Output of a DFT surrogate for real and hypothetical materials

[ML-r2SCAN+rVV10] film of tetragonal MoSi2(101) on hexagonal Zr3Al3C5(0001) (remark: this method failed a lab check): interfacial work of separation = 2.83 J/m^2
[ML-r2SCAN+rVV10] film of cubic Ca3PN(100) on cubic Rh(111) (remark: this method failed a lab check): interfacial work of separation = 2.34 J/m^2
[ML-r2SCAN+rVV10] film of orthorhombic Li2PdO2(001) on hexagonal MoSe2(0001) (remark: this method failed a lab check): interfacial work of separation = 0.44 J/m^2
[ML-r2SCAN+rVV10] film of trigonal Se(10-10) on cubic IrSb3(110) (remark: this method failed a lab check): interfacial work of separation = 1.07 J/m^2
[ML-r2SCAN+rVV10] film of rhombohedral Ba2NF(01-12) on tetragonal ZnP2(001) (remark: this method failed a lab check): interfacial work of separation = 0.83 J/m^2
[ML-r2SCAN+rVV10] film of hexagonal CoSn(10-10) on trigonal Si3N4(10-10) (remark: this method failed a lab check): interfacial work of separation = 2.36 J/m^2
[ML-r2SCAN+rVV10] film of rhombohedral PdCoO2(01-12) on cubic Si(111) (remark: this method failed a lab check): interfacial work of separation = 2.60 J/m^2
[ML-r2SCAN+rVV10] film of tetragonal In(001) on tetragonal BAsO4(100) (remark: this method failed a lab check): interfacial work of separation = 0.37 J/m^2
[ML-r2SCAN+rVV10] film of tetragonal KAlF4(001) on cubic Rh(111) (remark: this method failed a lab check): interfacial work of separation = 0.28 J/m^2
[ML-r2SCAN+rVV10] film of hexagonal NbSe2(0001) on cubic SrTl(111) (remark: this method failed a lab check): interfacial work of separation = 1.70 J/m^2
[ML-r2SCAN+rVV10] film of cubic MgS(100) on cubic ZnAl2O4(110) (remark: this method failed a lab check): interfacial work of separation = 1.07 J/m^2
[ML-r2SCAN+rVV10] Cmcm La3TaO7(110) on Fm-3m ZrO2(111) (remark: this method failed a lab check): interfacial work of separation = 1.34 J/m^2